Properties predicted by machine learning for known or invented materials.

## Zn2SeS (Pna21), (210) surface
ML-r2SCAN+rVV10 results
IP: 6.18 eV